Machine-learning estimates, not calculations

surrogate r2SCAN+rVV10 gives Zr5Te4(100) on a LuS(100) substrate a work of separation per unit area of 0.6 J/m².

surrogate r2SCAN+rVV10 gives Au(111) on a HoMg(100) substrate a work of separation per unit area of 3.28 J/m².

surrogate r2SCAN+rVV10 predicts that NbRu(101) on a WP2(010) substrate has a work of separation per unit area of 3.18 J/m².

surrogate r2SCAN+rVV10 gives P63/mmc Sr(10-10) on P-6m2 MoC(11-20) a work of separation per unit area of 2.12 J/m².

surrogate r2SCAN+rVV10 gives NiSi2(111) on a PbSe(111) substrate (remark: this method failed a lab check: work of separation) a work of separation per unit area of 0.57 J/m².

surrogate r2SCAN+rVV10 predicts that RuO2(110) on an AuSn(10-11) substrate has a work of separation per unit area of 1.78 J/m².

surrogate r2SCAN+rVV10 predicts that ZrTe(10-10) on a Cu2ZnSiS4(010) substrate (remark: this method failed a lab check: work of separation) has a work of separation per unit area of 0.31 J/m².

surrogate r2SCAN+rVV10 predicts that Al4C3(0001) on a tetragonal GeO2(101) substrate has a work of separation per unit area of 1.13 J/m².

surrogate r2SCAN+rVV10 predicts that WSe2(0001) on a Rb2HgO2(001) substrate has a work of separation per unit area of 0.24 J/m².

surrogate r2SCAN+rVV10 predicts that Ca(100) on a HfW2(111) substrate has a work of separation per unit area of 2.38 J/m².

surrogate r2SCAN+rVV10 predicts that LaCuOSe(100) on a rhombohedral BaTiO3(11-20) substrate has a work of separation per unit area of 1.07 J/m².

surrogate r2SCAN+rVV10 predicts that Im-3m Nb(110) on Pmc21 ScAlN2(110) [wurtzite (10-10)] (remark: this method failed a lab check: work of separation) has a work of separation per unit area of 2.52 J/m².

surrogate r2SCAN+rVV10 predicts that BaNb7O9(001) on a hexagonal C(0001) substrate has a work of separation per unit area of 0.78 J/m².

surrogate r2SCAN+rVV10 predicts that TlCl(110) on a Cu3TaS4(110) substrate has a work of separation per unit area of 0.67 J/m².

surrogate r2SCAN+rVV10 gives Cr3C2(001) on a Pt(110) substrate a work of separation per unit area of 5.11 J/m².

surrogate r2SCAN+rVV10 predicts that Ce(111) on a B-ended aluminium diboride-type AlB2(0001) substrate (remark: this method has passed no lab check, and failed one on pairs that react) has an interface separation energy of 3.95 J/m².

surrogate r2SCAN+rVV10 gives I4/mmm ZrAl3(001) on P63/mmc Co(10-10) a work of separation per unit area of 3.66 J/m².

surrogate r2SCAN+rVV10 predicts that Sr3SiO(010) on a Zr3GeO8(001) substrate has a work of separation per unit area of 1.55 J/m².

surrogate r2SCAN+rVV10 predicts that Pd(110) on an In2Si2O7(010) substrate (remark: this method failed a lab check: work of separation) has a work of separation per unit area of 1.74 J/m².

surrogate r2SCAN+rVV10 predicts that YP(100) on a CdTe(100) substrate (remark: this method failed a lab check: work of separation) has a work of separation per unit area of 0.62 J/m².

surrogate r2SCAN+rVV10 gives Hf5Al3N(10-10) on a ScAl3(100) substrate a work of separation per unit area of 2.82 J/m².

surrogate r2SCAN+rVV10 gives HoTe(100) on a SnO(001) substrate (remark: this method failed a lab check: work of separation) a work of separation per unit area of 0.58 J/m².

surrogate r2SCAN+rVV10 predicts that t-ZrO2(101) on a ZrGeO4(112) substrate has a work of separation per unit area of 2.86 J/m².

surrogate r2SCAN+rVV10 gives NaCl(100) on a RbLaS2(10-14) substrate a work of separation per unit area of 0.34 J/m².

surrogate r2SCAN+rVV10 predicts that ZrSi2(021) on a MnPd(101) substrate has a work of separation per unit area of 3.11 J/m².

surrogate r2SCAN+rVV10 gives R-3c LaCuO3(01-12) on Cmc21 WP2(021) a work of separation per unit area of 3.01 J/m².

surrogate r2SCAN+rVV10 gives Pt3Si(11-1) on a Mo5Si3(101) substrate a work of separation per unit area of 4.01 J/m².

surrogate r2SCAN+rVV10 gives TiSi2(001) (Fddd) on a Li(111) substrate a work of separation per unit area of 1.85 J/m².

surrogate r2SCAN+rVV10 gives CdSnP2(101) on a GaSb(110) substrate a work of separation per unit area of 0.92 J/m².

surrogate r2SCAN+rVV10 gives Fd-3m Lu2Ti2O7(100) on P21 HfZrO4(001) [ferroelectric hafnia (100)] a work of separation per unit area of 2.14 J/m².

surrogate r2SCAN+rVV10 gives Cu3Au(111) on a HfO2(110) (polar orthorhombic hafnia type) substrate (remark: this method failed a lab check: a work of adhesion's change between two substrates) an interface separation energy of 1.32 J/m².

surrogate r2SCAN+rVV10 predicts that Li2S(110) on a RbAlF4(100) substrate has a work of separation per unit area of 0.68 J/m².